Rough figures, taken from calculations and perturbed at random

approximate HSE06 predicts that the nearest-neighbour configuration of C at a site normally held by O and the Al-on-Si substitution in alpha-quartz SiO2 (remark: Al_Si–C_O(-1) is lower with its parts further apart; Al_Si–C_O(-3) has rearranged away from the named sites; Al_Si–C_O(-3) may not be converged) has a -1/-3 level relative to the VBM of 6.01 eV.
approximate HSE06 predicts that the nearest-neighbour pair of the Al-on-Hf substitution and Mg at a site normally held by Hf in polar orthorhombic HfO2 (space group Pca21) (remark: the host may rearrange around Al_Hf–Mg_Hf(-1)) has a -1/-3 thermodynamic level (from VBM) of 1.88 eV.
approximate HSE06 gives a V_O vacancy beside a F atom occupying an O site in hexagonal La2O3 a ε(+2/+1) above the valence band maximum of 3.57 eV.
approximate HSE06 gives interstitial chromium beside a C_Si substitution in silicon a +1/0 ionization level above the VBM of 0.32 eV.